compound  space group  functional  hole mass parallel to the c-axis [m_e]
Sn2ClF3  Cmcm  ML-r²SCAN  0.94
Fr2TcCl5F  I4mm  ML-r²SCAN+rVV10  7.8
RbCoO2  R-3m  ML-r²SCAN+U  4.6
ordered Cs2K0.5Rb0.5UCl6  P3m1  ML-r²SCAN+U  31